These calculated values have been blurred a little, so none is exact

1. 4H-SiC, S-C pair (S_C–C_i): approximate DFT-HSE06 (remark: S_C–C_i(+3) is lower with its parts further apart; the host may rearrange around S_C–C_i(+3)) binding energy for p-type limit, EF = Ev (energy cost of separating the pair) -2.5 eV
2. AlN, Hf-vacancy pair (HfAl–VAl): approximate DFT-HSE06 (remark: v_Al can rearrange into a lower defect) binding energy for (Hf_Al–V_Al)²⁻ formed from Hf_Al⁺ + V_Al³⁻ (energy cost of separating the pair) 1.85 eV
3. GaN, Ge-Li pair (GeGa–LiGa): approximate DFT-HSE06 binding energy for (Ge_Ga–Li_Ga)⁰ formed from Ge_Ga⁺ + Li_Ga⁻ (energy cost of separating the pair) 0.42 eV
4. CuAu-I ordered In0.5Ga0.5As, Sn-H pair (Sn_In–H_i), ordered alloy structure: approximate DFT-HSE06 binding energy for p-type limit, EF = Ev (energy cost of separating the pair) -0.29 eV
5. Ge, Bi-P pair (BiGe–PGe): approximate DFT-HSE06 binding energy for (Bi_Ge–P_Ge)⁰ formed from Bi_Ge⁺ + P_Ge⁺ + 2 e⁻ (energy cost of separating the pair) 0.52 eV
6. alpha-quartz GeO2 in P3121, F on O's site next to N on O's site: approximate DFT-HSE06 (remark: F_O–N_O(0) has rearranged away from the named sites) binding energy for neutral defects (energy cost of separating the pair) 3.37 eV
7. HfO2 in Pca21, No. 29, Si-Ta pair (SiHf–TaHf): approximate DFT-HSE06 binding energy for neutral defects (energy cost of separating the pair) 0.22 eV
8. ordered Hf0.5Zr0.5O2 in Pc, No. 7, La-Ti pair (LaZr–TiHf), ordered alloy structure: approximate DFT-HSE06 binding energy for (La_Zr–Ti_Hf)³⁻ formed from La_Zr⁻ + Ti_Hf²⁻ (energy cost of separating the pair) -0.15 eV
9. beta-Si3N4 in P63/m, No. 176, C-Ge pair (CSi–GeSi): approximate DFT-HSE06 binding energy for (C_Si–Ge_Si)⁻ formed from C_Si⁻ + Ge_Si⁰ (energy cost of separating the pair) 0.17 eV
10. wurtzite ZnO in P63mc, Mg on Zn's site next to a vacancy of O: approximate DFT-HSE06 binding energy for n-type limit, EF = Ec (energy cost of separating the pair) -0.47 eV
11. ZnSe, vacancy-H pair (V_Zn–H_i): approximate DFT-HSE06 binding energy for neutral defects (energy cost of separating the pair) 2.82 eV
12. beta-Ga2O3, Sn-Zn pair (SnGa–ZnGa): approximate DFT-HSE06 binding energy for Fermi level at the host's own trapped hole's level (energy cost of separating the pair) -0.33 eV
13. h-BN in P63/mmc, Mg on B's site next to a vacancy of N: approximate DFT-HSE06 binding energy for neutral defects (energy cost of separating the pair) 6.41 eV
14. InP, C-Mg pair (CP–MgIn): approximate DFT-HSE06 (remark: the host may rearrange around C_P–Mg_In(+2)) binding energy for (C_P–Mg_In)²⁺ formed from C_P⁻ + Mg_In⁻ + 4 h⁺ (energy cost of separating the pair) -0.17 eV
15. m-ZrO2, F-Y pair (FO–YZr): approximate DFT-HSE06 binding energy for (F_O–Y_Zr)⁺ formed from F_O⁺ + Y_Zr⁰ (energy cost of separating the pair) 0.18 eV
16. Si, Sn-F pair (Sn_Si–F_i): approximate DFT-HSE06 binding energy for (Sn_Si–F_i)⁺ formed from Sn_Si⁰ + F_i⁺ (energy cost of separating the pair) 0.03 eV